Machine-learning estimates, not calculations

formula	theory	remark	result
P21/c NdS2(010) on Cmme Pb2OClF(010)	ML-r2SCAN+rVV10	-	ideal work of separation (W_sep) 0.71 J/m2
hexagonal MoP(10-10)/cubic CdSe(110)	ML-r2SCAN+rVV10	this method failed a lab check: work of separation	ideal work of separation (W_sep) 0.73 J/m2
hexagonal NbN(10-10)/marcasite-type NiSb2(101)	ML-r2SCAN+rVV10	-	ideal work of separation (W_sep) 0.89 J/m2
cubic RuAl(100)/body-centered cubic Na(100)	ML-r2SCAN+rVV10	-	ideal work of separation (W_sep) 1.78 J/m2
413 MAX phase AlTi4N3(0001)/layered hexagonal MgMoN2(10-10)	ML-r2SCAN+rVV10	this method failed a lab check: work of separation	ideal work of separation (W_sep) 2.36 J/m2
hexagonal NiAs(10-11)/cubic BeS(110)	ML-r2SCAN+rVV10	this method failed a lab check: work of separation	ideal work of separation (W_sep) 0.77 J/m2
trigonal HfS2(0001)/orthorhombic perovskite NdGaO3(110)	ML-r2SCAN+rVV10	-	ideal work of separation (W_sep) 0.45 J/m2
cubic Ti2C(100)/orthorhombic CaCl2(100)	ML-r2SCAN+rVV10	this method failed a lab check: work of separation	ideal work of separation (W_sep) 0.79 J/m2
F-43m NbRuSb(110) on I41/amd ScVO4(100)	ML-r2SCAN+rVV10	-	ideal work of separation (W_sep) 1.54 J/m2
orthorhombic Au2O3(010)/monoclinic ZrSe3(001)	ML-r2SCAN+rVV10	-	ideal work of separation (W_sep) 0.89 J/m2
Pnma TlF3(010) on Immm RbO(011)	ML-r2SCAN+rVV10	-	ideal work of separation (W_sep) 1.3 J/m2
trigonal Ti3O(0001)/fcc Cu(110)	ML-r2SCAN+rVV10	-	ideal work of separation (W_sep) 4.1 J/m2
H-phase Ti2AlN(0001)/L12 TmIn3(110)	ML-r2SCAN+rVV10	-	ideal work of separation (W_sep) 3.07 J/m2
cubic BaNbO3(100)/monoclinic TiO(20-1)	ML-r2SCAN+rVV10	-	ideal work of separation (W_sep) 3.42 J/m2
Zn(0001) bonded to Al-terminated Ti3AlC2(0001)	ML-r2SCAN+rVV10	this method has passed no lab check, and failed one on pairs that react	separation work 1.79 J/m2
cubic PbTiO3(100)/tetragonal BaO2(001)	ML-r2SCAN+rVV10	-	ideal work of separation (W_sep) 1.4 J/m2
cubic perovskite RbCaF3(100)/tetragonal SrO2(001)	ML-r2SCAN+rVV10	-	ideal work of separation (W_sep) 0.45 J/m2
tetragonal VNi3(101)/cubic Laves phase YRh2(110)	ML-r2SCAN+rVV10	-	ideal work of separation (W_sep) 4.75 J/m2
orthorhombic GaO2H(100)/rhombohedral LiRhO2(10-14)	ML-r2SCAN+rVV10	-	ideal work of separation (W_sep) 1 J/m2
B35 CoSn(10-10)/cubic SrF2(111)	ML-r2SCAN+rVV10	this method failed a lab check: work of separation	ideal work of separation (W_sep) 0.52 J/m2
cubic SrTl(110)/tetragonal Pd4Se(001)	ML-r2SCAN+rVV10	-	ideal work of separation (W_sep) 2.72 J/m2
P-3m1 TiSe2(0001) on F-43m GaN(111)A	ML-r2SCAN+rVV10	this method failed a lab check: work of separation	ideal work of separation (W_sep) 1.56 J/m2
P-3m1 ZrTe2(0001) on P6/mmm ScB2(0001)	ML-r2SCAN+rVV10	-	ideal work of separation (W_sep) 1.72 J/m2
fcc Cu(111)/hexagonal Zr(10-10)	ML-r2SCAN+rVV10	-	ideal work of separation (W_sep) 3.51 J/m2